{"formula": "monoclinic CdMg2Se3", "sg": "C2/m", "xc": "ML-r2SCAN+rVV10", "electron effective mass [mₑ]": 0.255}
{"formula": "monoclinic Pb7Sb2F20", "sg": "P2_1/m", "xc": "ML-r2SCAN+rVV10", "electron effective mass [mₑ]": 1.56}